Estimated by a model fitted to DFT

| Compound | Theory | Remark | W_sep [J/m^2] |
|---|---|---|---|
| Fm-3m Fe3Si(110) on Fd-3m HfMo2(110) | ML-predicted r²SCAN+rVV10 | - | 4.35 |
| YAlO3(100)–Hf(0001) interface | ML-predicted r²SCAN+rVV10 | this method failed a lab check: a work of adhesion's change between two substrates | 2.26 |
| hexagonal YCuO2(11-22) on rhombohedral CuGaO2(01-12) | ML-predicted r²SCAN+rVV10 | - | 1.17 |
| Pt3Sn(111) on HfSi(210) (FeB structure) | ML-predicted r²SCAN+rVV10 | this method has passed no lab check, and failed one on pairs that react | 3.47 |